Surrogate-model predictions for known or invented materials (not first-principles results):

Within ML-hybrid DFT (HSE06), Ba2FeTaO6 (barium iron tantalate) (No. 87) is found to have an estimated band gap E_g of 3.6 eV.